Machine-learning estimates, not calculations

We ran ML-predicted HSE06 on a complex of an O-on-La antisite defect and substitutional Y on the Al site in rhombohedral lanthanum aluminum oxide [R-3c] (remark: shallow levels aren't counted) and found that its (-/2-) CTL above the VBM is 3.4 eV. We ran estimated HSE06 on a complex of substitutional Ti on the Si site and a C interstitial in 4H-carborundum (remark: shallow levels aren't counted) and found that its (+/0) CTL above the VBM is 1.36 eV. We ran estimated HSE06 on a complex of substitutional Cl on the Se site and substitutional Zr on the Zn site in ZnSe (zinc monoselenide) and found that its binding energy Eb (> 0 is attractive) for (Cl_{Se}-Zr_{Zn})^2+ from Cl_{Se}^+ + Zr_{Zn}^+ is -0.23 eV. When a complex of substitutional In on the Ga site and substitutional Sb on the Ga site in GaN (gallium mononitride) is calculated with estimated HSE06, the binding energy Eb (> 0 is attractive) for (In_{Ga}-Sb_{Ga})^2+ from In_{Ga}^0 + Sb_{Ga}^2+ is -0.01 eV. When vacancy-assisted diffusion of substitutional Se on F sites in orthorhombic yttrium(III) fluoride [Pnma] (neutral) is calculated with surrogate HSE06, the migration barrier is 1.38 eV. We ran ML-r²SCAN on Mg_{i} migration in θ-aluminium oxide [C2/m] (neutral) and found that its migration barrier is 0.6 eV. When a complex of substitutional Ge on the Si site and a Si-on-O antisite defect in hafnon (hafnium(IV) silicate) is calculated with estimated HSE06 (remark: shallow levels aren't counted), the (2+/0) CTL above the VBM is 3.41 eV. We ran surrogate HSE06 on a complex of substitutional Sb on the B site and the Cr interstitial in cubic boron monoarsenide and found that its binding energy Eb (> 0 is attractive) for (Sb_{B}-Cr_{i})^0 from Sb_{B}^0 + Cr_{i}^0 is 0.55 eV. We ran ML-HSE06 on Si on Ti's site next to interstitial Cl in anatase TiO2 [I41/amd] (remark: shallow levels aren't counted) and found that its (+/0) CTL above the VBM is 2.77 eV. When Nb migration by the interstitial mechanism in ZrO2 [P21/c] (monoclinic, charge +4) is calculated with ML-r²SCAN, the migration barrier is 2.26 eV. When Mg on Y's site next to a vacancy of O in cubic Y2O3 [Ia-3] is calculated with ML-HSE06, the binding energy Eb (> 0 is attractive) for Fermi level at the conduction band minimum is -0.15 eV. We ran ML-predicted HSE06 on a complex of substitutional N on the O site and substitutional Si on the Sn site in rutile tin(IV) oxide [P42/mnm] and found that its binding energy Eb (> 0 is attractive) for neutral pair from neutral constituents is 0.12 eV.